Inset: Pb$_{0.62}$Sn$_{0.38}$Te; ML-estimated high-frequency dielectric constant = 39.5.
Inset: Al$_{0.78}$In$_{0.22}$N; ML-estimated high-frequency dielectric constant = 4.61.